* ordered K4FeTe2.25Se0.75 (C2/c): ML-HSE06 hybrid DFT high-frequency relative permittivity 4.1
* Ba3Sb2O8 (C2/c): ML-r2SCAN meta-GGA ε_elec from r2SCAN 3.4